Properties predicted by machine learning for known or invented materials:

crystalline W3Tc/a-HfSiO4 interface | ML-r²SCAN (remark: a learned potential made the glass; this method failed a lab check) | effective work function: 4.5 eV
Ru3Pb/a-HfO2 interface | ML-r²SCAN (remark: a learned potential made the glass; this method failed a lab check) | effective work function: 4.3 eV